Task: estimate the ML-DFT (r2SCAN) result for AgScS₂ [Cm].
Answer: hole effective mass m_h* 0.59 m₀

Task: estimate the ML-r²SCAN+rVV10 with HSE06 band edges result for Immm LiC(011) on P212121 BaSiO3(001).
Answer: valence-band offset (film minus the substrate) 0.83 eV

Q: What does ML-HSE06 with spin-orbit coupling where it matters, over all directions give for InGaTiO₅ [P2₁/c]?
A: The effective mass of electrons is 0.77 m₀.

Task: estimate the ML-DFT (r2SCAN) result for Ti₆VB₅ [C2].
Answer: unscreened plasma frequency 2.31 eV

Q: What does ML-r²SCAN+rVV10 with HSE06 band edges give for the cubic Mg₂Ge (111)/trigonal Si₃N₄ (10-10) heterointerface?
A: The valence-band offset (film minus the substrate) is 2.49 eV.

Task: estimate the ML-GW (G₀W₀@HSE06) result for Cs₁₀VO₅(N₃)₅F [P1].
Answer: predicted energy gap 3.31 eV

Task: estimate the ML-r²SCAN+rVV10 with HSE06 band edges result for the rhombohedral AlF₃ (10-11)/tetragonal Sr₃Ti₂O₇ (001) heterointerface.
Answer: valence-band offset (film minus the substrate) -6.29 eV

Q: What does ML-r²SCAN with HSE06 band edges give for a gallium-for-germanium substitution (Ga_Ge) in γ-magnesium orthogermanate (remark: further charges may be stable)?
A: The (0/-) thermodynamic transition level above the valence band edge is 1.74 eV.